Estimates for ideal, clean interfaces

formula & method & remark & work of separation [J/m²] \\
\hline
Ccce AuSn$_{4}$ (001) on Pm-3m MgPd (110) & ML-r²SCAN+rVV10 & - & 1.71 \\
P6$_{3}$/m Ti$_{3}$Se$_{4}$ (10-10) on Pm-3m TmIn$_{3}$ (100) & ML-r²SCAN+rVV10 & - & 1.42 \\
I4/mmm In(110) on I-42m V3S(100) & ML-r²SCAN+rVV10 & - & 2.23 \\
Imma BaAg$_{2}$ (121) on Fm-3m Cu (111) & ML-r²SCAN+rVV10 & - & 1.94 \\
GaN (11−20) covered by Ca (001) & ML-r²SCAN+rVV10 & this method failed its lab check & 1.98 \\
ε-TaN-type TaN (10−11) covered by Tl (0001) & ML-r²SCAN+rVV10 & this method has passed no lab check, and failed one on pairs that react & 1.39 \\
Fd-3m LaNi$_{2}$ (111) on R-3m Sr$_{3}$P$_{2}$O$_{8}$ (0001) & ML-r²SCAN+rVV10 & this method failed a lab check: work of separation & 1.25 \\
R-3c LaAlO3(11-20) on F-43m GaP(110) & ML-r²SCAN+rVV10 & - & 1.83 \\